# Machine-learning estimates for materials that may not exist (not simulated directly)

| crystal | space group | case | theory | result |
|---|---|---|---|---|
| LaYGe2 | Cmcm, no. 63 | - | ML-DFT (r2SCAN) | longitudinal sound speed 4.69 km/s |
| MgAu2SnSeO3 | P1, no. 1 | - | ML-r2SCAN+rVV10 and r2SCAN | highest polar longitudinal frequency 668 cm-1 |
| ordered AgSn0.5Ge0.5Se2 | Pmn21, no. 31 | - | ML-DFT (r2SCAN) | largest harvesting figure 0.92 GPa |
| MgAu3 | Pm-3m | neutral Au vacancy, Au-rich | ML-DFT (r2SCAN) | unrelaxed formation energy 0.76 eV |